Output of a DFT surrogate (not simulated directly).

[ML-r²SCAN+rVV10 shifted to the HSE06 gap] Nb3MgCl7 [P3m1]: refractive index at 589 nm (E ⊥ c) = 2.72
[ML-r²SCAN+rVV10 shifted to the HSE06 gap] RbPrO2 [R-3m]: refractive index at 589 nm (E ⊥ c) = 1.93
[ML-r²SCAN shifted to the HSE06 gap] Sr6FeN5 [P6_3/mcm]: refractive index at 589 nm (E ⊥ c) = 2.57
[ML-r²SCAN+rVV10 shifted to the HSE06 gap] MgCoS2 [I-42d]: refractive index at 589 nm (E ⊥ c) = 2.26
[ML-r²SCAN shifted to the HSE06 gap] Na3Si9B36C [R3m]: refractive index at 589 nm (E ⊥ c) = 2.94
[ML-r²SCAN shifted to the HSE06 gap] Gd3Ga5ZrO14 [P321]: refractive index at 589 nm (E ⊥ c) = 1.93
[ML-r²SCAN+rVV10 shifted to the HSE06 gap] Mg2Sc2Te5 [P-3m1]: refractive index at 589 nm (E ⊥ c) = 3.84
[ML-r²SCAN shifted to the HSE06 gap] PbFe2CdO6 [R3]: refractive index at 589 nm (E ⊥ c) = 2.61
[ML-r²SCAN shifted to the HSE06 gap] LiTaS2 [P6_3/mmc]: refractive index at 589 nm (E ⊥ c) = 4.75
[ML-r²SCAN shifted to the HSE06 gap] MgTiFe2Sb2 [I-42d]: refractive index at 589 nm (E ⊥ c) = 5.23
[ML-r²SCAN shifted to the HSE06 gap] BaTaPO6 [P312]: refractive index at 589 nm (E ⊥ c) = 1.89
[ML-r²SCAN shifted to the HSE06 gap] Lu3Ga5ZrO14 [P321]: refractive index at 589 nm (E ⊥ c) = 1.91
[ML-r²SCAN shifted to the HSE06 gap] Ni2Cu2GaF11 [P3_2]: refractive index at 589 nm (E ⊥ c) = 1.53
[ML-r²SCAN shifted to the HSE06 gap] Sr6LaAl(CoO3)6 [I41/a]: refractive index at 589 nm (E ⊥ c) = 2.42
[ML-r²SCAN+U shifted to the HSE06 gap] Li6RuO5Br [I-4m2]: refractive index at 589 nm (E ⊥ c) = 2.13
[ML-r²SCAN+rVV10 shifted to the HSE06 gap] Cs2Ba3Sr3Nb2S12 [P6_3mc]: refractive index at 589 nm (E ⊥ c) = 2.39
[ML-r²SCAN shifted to the HSE06 gap] Li2BeGeSe4 [I-4]: refractive index at 589 nm (E ⊥ c) = 2.53
[ML-r²SCAN shifted to the HSE06 gap+SOC] AuSF [P6_3mc]: refractive index at 589 nm (E ⊥ c) = 3.12
[ML-r²SCAN shifted to the HSE06 gap] Ag3NbSe3S [R3m]: refractive index at 589 nm (E ⊥ c) = 2.68
[ML-r²SCAN+rVV10 shifted to the HSE06 gap] Ba3V2Se8 [R-3m]: refractive index at 589 nm (E ⊥ c) = 3.66
[ML-r²SCAN shifted to the HSE06 gap] GaMoSbO6 [P4_2nm]: refractive index at 589 nm (E ⊥ c) = 2.35
[ML-r²SCAN shifted to the HSE06 gap] Sr4SnTe5 [I4/mmm]: refractive index at 589 nm (E ⊥ c) = 2.75
[ML-r²SCAN+U+rVV10 shifted to the HSE06 gap] KLiGa2Br8 [P-3]: refractive index at 589 nm (E ⊥ c) = 1.86
[ML-r²SCAN shifted to the HSE06 gap] SbO2 [I-42m]: refractive index at 589 nm (E ⊥ c) = 2.20
[ML-r²SCAN shifted to the HSE06 gap] Ge3PS4F3 [R3]: refractive index at 589 nm (E ⊥ c) = 2.17
[ML-r²SCAN shifted to the HSE06 gap] Ag3TaSe3S [R3m]: refractive index at 589 nm (E ⊥ c) = 2.54
[ML-r²SCAN shifted to the HSE06 gap] Rb2ZnP4O12 [I-4]: refractive index at 589 nm (E ⊥ c) = 1.55
[ML-r²SCAN+rVV10 shifted to the HSE06 gap] K7SbBr4O4 [P4/nmm]: refractive index at 589 nm (E ⊥ c) = 1.66
[ML-r²SCAN+rVV10 shifted to the HSE06 gap] K3Rb3CdBiCl11 [R-3]: refractive index at 589 nm (E ⊥ c) = 1.75
[ML-r²SCAN shifted to the HSE06 gap] BaSmIO6 [P-31c]: refractive index at 589 nm (E ⊥ c) = 1.83
[ML-r²SCAN+rVV10 shifted to the HSE06 gap] LiMg2AsI2 [P-3m1]: refractive index at 589 nm (E ⊥ c) = 2.56
[ML-r²SCAN+rVV10 shifted to the HSE06 gap] LiCdScCl6 [P-31c]: refractive index at 589 nm (E ⊥ c) = 1.88